Machine-learning estimates, not calculations

Formula  Symmetry  System  Theory  Remark  Result
C  Fd3̄m, no. 227  O_C-N_C complex  surrogate HSE  -  complex binding energy for N_C⁰ + O_C⁰ -> (N_C–O_C)⁰ (positive = bound) 3.74 eV
MgO  Fm3̄m, no. 225  Sn_Mg-Fe_Mg complex  ML-HSE  -  complex binding energy for Fe_Mg⁺ + Sn_Mg²⁺ -> (Fe_Mg–Sn_Mg)³⁺ (positive = bound) -0.8 eV
2H-MoS₂  P6₃/mmc, no. 194  Cl_S-Ba_Mo complex  ML-HSE  shallow levels aren't counted  charge-state transition level (0/-) referenced to the VBM 0.4 eV
ZnTe  F-43m  Cl on Te's site next to interstitial F  estimated HSE  -  complex binding energy for n-type limit, EF = Ec (positive = bound) 0.11 eV
bixbyite In₂O₃  -  W_In-Hf_In complex  surrogate HSE  -  complex binding energy for neutral pair from neutral constituents (positive = bound) -0.53 eV
4H-SiC  -  F_Si-C_Si complex  estimated HSE  -  complex binding energy for C_Si⁰ + F_Si⁰ -> (C_Si–F_Si)⁰ (positive = bound) 1.06 eV
tetragonal SrTiO₃  -  Clᵢ-O_Sr complex  ML-estimated HSE  -  complex binding energy for O_Sr⁺ + Clᵢ⁰ -> (O_Sr–Clᵢ)⁺ (positive = bound) 1.53 eV
quartz (SiO₂)  P3₂21, no. 154  Siᵢ-Fᵢ complex  ML-HSE  -  complex binding energy for n-type limit, EF = Ec (positive = bound) -0.32 eV
zinc-blende InP  F-43m  Ca on In's site next to a vacancy of In  estimated HSE  shallow levels aren't counted  charge-state transition level (-/2-) under the CBM 0.33 eV
beta-Ga2O3  C2/m  Mg on Ga's site next to Mn on Ga's site  estimated HSE  -  complex binding energy for Mg_Ga⁰ + Mn_Ga²⁺ -> (Mg_Ga–Mn_Ga)²⁺ (positive = bound) 0.32 eV
Ge  Fd3̄m, no. 227  Co hopping between interstitial positions, diamond-cubic, charge state +2  ML-estimated r²SCAN  -  migration barrier 0.36 eV
cubic Sc₂O₃  -  S_O-Be_Sc complex  surrogate HSE  -  complex binding energy for Be_Sc⁻ + S_O⁴⁺ -> (Be_Sc–S_O)³⁺ (positive = bound) 3.67 eV
A-La₂O₃  -  V_La-Sn_La complex  ML-estimated HSE  shallow levels aren't counted  charge-state transition level (2-/4-) referenced to the VBM 3.95 eV
rhombohedral LaAlO3  R-3c  C on O's site next to interstitial Ni  ML-HSE  shallow levels aren't counted  charge-state transition level (8+/7+) referenced to the VBM 1.35 eV
anatase TiO₂  -  In_Ti-Cu_Ti complex  ML-HSE  -  complex binding energy for Cu_Ti⁻ + In_Ti⁻ -> (Cu_Ti–In_Ti)²⁻ (positive = bound) 0.14 eV
monoclinic HfO2  P21/c  Be on Hf's site next to Mg on Hf's site  estimated HSE  shallow levels aren't counted  charge-state transition level (+/0) referenced to the VBM 0.56 eV
bixbyite Y₂O₃  -  Zr_Y-K_Y complex  ML-HSE  -  complex binding energy for K_Y⁺ + Zr_Y⁺ -> (K_Y–Zr_Y)²⁺ (positive = bound) 0.16 eV
h-BN  -  V_N-Cl_N complex  estimated HSE  -  complex binding energy for neutral pair from neutral constituents (positive = bound) 2.21 eV
Si-I  -  Pt_Si-Au_Si complex  ML-estimated HSE  shallow levels aren't counted  charge-state transition level (+/0) referenced to the VBM 0.31 eV
WSe2  P63/mmc  In migration by the interstitial mechanism, bulk 2H, charge +1  estimated r²SCAN  -  migration barrier 1.57 eV
HfSiO₄  I4₁/amd, no. 141  S hopping between interstitial positions, zircon-type, charge state 0  ML-estimated HSE  -  migration barrier 0.59 eV
YF₃  Pnma, no. 62  Ga hopping between interstitial positions, orthorhombic, charge state +3  ML-estimated r²SCAN  -  migration barrier 1.59 eV
Si2N2O  Cmc21  Sn on Si's site next to Sn on Si's site  estimated HSE  shallow levels aren't counted  charge-state transition level (0/2-) under the CBM 1.88 eV
zinc-blende GaAs  F-43m  Sn on Ga's site next to interstitial Na  ML-estimated HSE  -  complex binding energy for Sn_Ga⁺ + Naᵢ⁺ -> (Sn_Ga–Naᵢ)²⁺ (positive = bound) -0.31 eV